Values estimated by a neural network (not first-principles results).

With ML-DFT-r2SCAN, we obtain for TaY on amorphous Al2O3 (remark: a learned potential made the glass; this method failed a lab check) an effective metal work function of 3.4 eV.